Fe2NiO6Zn2 (C2/m, #12) was studied in ML-r2SCAN+U (remark: without LO-TO splitting), where its highest Γ-point phonon frequency equals 627 cm^-1. Within ML-r2SCAN+rVV10, SbAl3Se6 (P21/m) (remark: without LO-TO splitting) is found to have a highest Γ-point phonon frequency of 398 cm^-1.